## monoclinic Fr2Pu2Ti3F24 (francium plutonium titanium fluoride) (Cc), O-on-F substitution (OF)
ML-DD-RSH-CAM results
remark: further charges may be stable
(-/0) level relative to the valence band maximum: 5.38 eV

## orthorhombic Ag6Mo3Pt9RhW (Cmcm)
ML-r²SCAN results
estimated energy gap: 0.00 eV

## Mo2N on ZnO(000-1)
ML-r²SCAN results
energy per unit interface area: 0.17 J/m2

## monoclinic Ge3AsTe6 (P21/m), (20-1) surface
ML-r2SCAN+rVV10 results
workfunction: 4.70 eV

## GaAs1−xSbx (x = 0.375)/In0.5625Ga0.4375As0.375Sb0.625 interface (substrate: GaP0.0625Sb0.9375(001))
ML-HSE06 + SOC results
remark: this method failed a lab check
valence band step from In0.5625Ga0.4375As0.375Sb0.625 to GaAs0.625Sb0.375: -0.06 eV

## monoclinic YAg3Sc2S6 (yttrium silver scandium sulfide) (C2/m), neutral missing S atom (VS), S-rich
ML-r2SCAN+rVV10 results
ΔEf: 2.65 eV

## monoclinic MgBa2In4Se9 (magnesium barium indium selenide) (C2/m)
ML-r2SCAN+rVV10 results
ΔHf: -1.22 eV atom⁻¹

## Au2Bi/Si(111)
ML-r²SCAN results
energy per unit interface area: 0.28 J/m2

## rhombohedral AlC (aluminum carbide) (R-3m), (0001) surface
ML-r²SCAN results
γ_surf: 0.96 J/m2

## R3m NiS(11-20) on F-43m TiCoSb(110)
ML-r2SCAN+rVV10 results
remark: this method failed a lab check
work of separation: 2.31 J/m2

## monoclinic Ca2Be3Cd4Se9 (calcium beryllium cadmium selenide) (Cm)
ML-r²SCAN results
ε∞: 5.64

## hexagonal Ta2BS (P63/mmc), (0001) surface
ML-RPBE results
Ead of H using RPBE: -0.82 eV

## ScSn2 on 4H-SiC(000-1)
ML-r²SCAN results
energy per unit interface area: 1.22 J/m2

## crystalline Hf3ZrIn4/a-Al2O3 stack
ML-r²SCAN results
remark: a learned potential made the glass
unrelaxed interfacial separation energy per unit area: 1.67 J/m2

## Ce4InAg (C2/c), (10-1) surface
ML-r²SCAN results
DFT-r2SCAN adsorption energy of atomic fluorine: -2.93 eV

## YF3(010) (Pnma)/HfO2(110) (Pca21)
ML-r2SCAN+rVV10 with HSE06 band edges results
valence band step from HfO2 to YF3: -3.11 eV

## melt-quenched amorphous Sn-Al-In-O (cation ratio Sn:Al:In = 58:30:12)
ML-r2SCAN+rVV10 results
remark: a learned potential made the glass
tensile modulus: 138 GPa

## Ti4VC5 (C2/m)
ML-r²SCAN results
incompressibility: 274 GPa

## IrO2 on GaSb(110)
ML-r²SCAN results
energy per unit interface area: -2.37 J/m2

## cubic Ba2FeNbO6 (barium iron niobium oxide) (Fm-3m), at 300 K
ML-r2SCAN+U results
κL (isotopically pure): 6.3 W/mK

## triclinic Fr3Na3Cd3SiSn2 (P-1)
ML-r²SCAN results
valence-band hole effective mass: 0.89 mₑ

## monoclinic C6H24I2N4O2 (P21/c), H self-interstitial (H_i)
ML-r2SCAN with HSE06 band edges results
remark: further charges may be stable
(-/0) level relative to the valence band maximum: 3.30 eV

## ZrNbAl5Ga6 (P-1), neutral Zr vacancy, Zr-rich
ML-r²SCAN results
ΔEf: 2.33 eV

## ThN(111) (Fm-3m) deposited on GdTaO4(001) (P2/c), coincidence cell 2
ML-r2SCAN+rVV10 results
remark: this method failed a lab check
work of separation: 2.15 J/m2

## orthorhombic La2TeO4 (Cmce), neutral missing O atom (VO), O-rich
ML-r²SCAN results
ΔEf: 3.53 eV

## monoclinic PbHg8Zn7O16 (lead mercury zinc oxide) (P21)
ML-HSE results
estimated energy gap: 2.09 eV

## orthorhombic Li4AgI5 (lithium silver iodide) (Pna21)
ML-r2SCAN+rVV10 results
electron effective mass: 0.39 mₑ

## C(0001) (P63/mmc) deposited on PbClF(001) (P4/nmm)
ML-r2SCAN+rVV10 results
remark: this method failed a lab check
work of separation: 0.27 J/m2

## triclinic Be2Zn5Cu4Fe2Ge5O24 (P1)
ML-r²SCAN results
ΔHf: -1.65 eV atom⁻¹

## β-Al0.75In0.25GaO3/β-Al1.25Ga0.75O3 on β-Al1.25Ga0.75O3(001)
an ML model of a dielectric-dependent hybrid + SOC results
remark: this method failed a lab check
valence band step from β-Al1.25Ga0.75O3 to β-Al0.75In0.25GaO3: 0.24 eV

## hexagonal Re (P63/mmc), silicon dissolved at low concentration
ML-r²SCAN results
heat of solution ΔH_sol from the pure element: 0.02 eV

## tetragonal La-Ta-Nb-Ru compound LaTaNbRu2 (I-4m2)
ML-HSE results
estimated energy gap: 0.00 eV